# Estimates from a network trained on simulations for materials that may not exist

Rb6Hf2Se7 (space group C2/c) was studied in ML-r2SCAN meta-GGA, where its electronic band gap at the r2SCAN level without SOC equals 2.84 eV.

Within ML-r2SCAN meta-GGA, RbCO2K4 (space group C2/c) is found to have a phonon free energy at 50 K of 39.6 meV atom⁻¹.